Rough figures, taken from calculations and perturbed at random

Within approximate DFT-HSE06, diffusion of interstitial Si in aluminum oxide Al₂O₃ (space group C2/m, No. 12) (θ-phase, net charge 0) is found to have a migration energy barrier along the [0 1 0] direction of 0.31 eV.